Estimates for ideal, clean interfaces

According to estimated r2SCAN+rVV10, P6/mmm NdGa2(0001) on Fm-3m MgS(100) (remark: this method failed a lab check: work of separation) has a W_sep of 1.1 J m⁻².
According to estimated r2SCAN+rVV10, a film of Na(110) [Im-3m] on YSi2(103) [I4_1/amd] has a W_sep of 0.99 J m⁻².
At the estimated r2SCAN+rVV10 level, P6/mmm LaCu2(0001) on P42/mnm RuO2(110) shows a W_sep of 3.92 J m⁻².
At the estimated r2SCAN+rVV10 level, Fm-3m ScSe(100) on P63/mmc Co(10-11) shows a W_sep of 2.13 J m⁻².
According to estimated r2SCAN+rVV10, a film of ScPd3(100) [Pm-3m] on RbYS2(11-20) [R-3m] (remark: this method failed a lab check: work of separation) has a W_sep of 1.24 J m⁻².
According to estimated r2SCAN+rVV10, a film of La(111) on Ru-terminated RuSi(111) (caesium chloride structure) (remark: this method has passed no lab check, and failed one on pairs that react) has a W_sep of 3.63 J m⁻².
According to estimated r2SCAN+rVV10, a film of Zr2Si(001) [I4/mcm] on LaCd(110) [Pm-3m] has a W_sep of 2.42 J m⁻².
At the estimated r2SCAN+rVV10 level, a film of Fe(110) on Sb2O3(100) (valentinite structure) (remark: this method failed a lab check: a work of adhesion's change between two substrates) shows a W_sep of 0.98 J m⁻².
According to estimated r2SCAN+rVV10, a film of TeO2(101) [P4_12_12] on B(10-11) [R-3m] has a W_sep of 2.96 J m⁻².
At the estimated r2SCAN+rVV10 level, a film of Ta(110) [Im-3m] on Nb4N5(100) [I4/m] shows a W_sep of 4.06 J m⁻².
According to estimated r2SCAN+rVV10, a film of LaPd3(100) [Pm-3m] on LuMg(110) [Pm-3m] has a W_sep of 4.07 J m⁻².
According to estimated r2SCAN+rVV10, a film of Sb2Te(0001) [P-3m1] on LuIr2(100) [Fd-3m] has a W_sep of 2.23 J m⁻².
At the estimated r2SCAN+rVV10 level, R-3m Bi4Se3(0001) on P63/mmc Mg(0001) shows a W_sep of 0.59 J m⁻².
According to estimated r2SCAN+rVV10, a film of Ir(100) [Fm-3m] on PdS2(001) [Pbca] (remark: this method failed a lab check: work of separation) has a W_sep of 2.35 J m⁻².
According to estimated r2SCAN+rVV10, a film of Ni3Se2(10-11) [R32] on Nb(100) [Im-3m] has a W_sep of 3.19 J m⁻².
At the estimated r2SCAN+rVV10 level, a film of LaPb3(100) [Pm-3m] on Mg2SiO4(010) [Pnma] (remark: this method failed a lab check: work of separation) shows a W_sep of 1.38 J m⁻².